Rough figures, taken from calculations and perturbed at random.

For HfSiS(001) grown on cubic ZnS(100) (remark: this method failed a lab check: work of separation), the approximate r2SCAN+rVV10 separation work is about 0.2 J m⁻².
For the E_seg,min for Ge in Au at 650 K, the approximate DFT-r2SCAN value is about -0.33 eV.
In approximate HSE06 + SOC, the band offset CBM(Zn0.875Mg0.125Se) − CBM(Cd0.25Mg0.75S) associated with the CdxMg1−xS (x = 0.25)/ZnxMg1−xSe (x = 0.875) heterojunction, strained to GaAs (001) is 0.0 eV.
Next is a substitutional Ge impurity at the Al site complexed with a substitutional N impurity at the O site (Ge_Al–N_O) in alpha-aluminum(III) oxide (R-3c), where approximate DFT-HSE06 puts the charge-state transition level (0/2−) under the CBM at 1.33 eV.
Applied to Si on C's site next to interstitial N in 4H-SiC (P63mc) (remark: Si_C–N_i(+3) can rearrange into a lower defect; Si_C–N_i can rearrange into a lower defect), approximate DFT-HSE06 gives the metastable charge-state transition level (3+/2+) under the CBM as about 2.51 eV.
The band offset VBM(Sb2Te3) − VBM(WSeS) obtained with approximate r2SCAN+rVV10 with HSE06 band edges for WSeS on Sb2Te3 (remark: this method failed a lab check: barrier for holes) is about 0.41 eV.
Density functional theory with approximate DFT-HSE06 puts the pair binding energy (Ti_Mg²⁺ + V_Mg⁻ → (Ti_Mg-V_Mg)⁺, energy released on pairing) for a substitutional Ti impurity at the Mg site complexed with a Mg vacancy (Ti_Mg–V_Mg) in magnesium monoxide at 1.42 eV.
Approximate r2SCAN+rVV10 predicts the unrelaxed work of adhesion for the Pd(100)–ML PtSe2 interface to be about 1.75 J m⁻².
Note that the approximate r2SCAN+rVV10 with HSE06 band edges band offset VBM(PtSTe) − VBM(WSTe) for a WSTe/PtSTe van der Waals heterostructure (remark: this method failed a lab check: barrier for holes) is 0.00 eV.
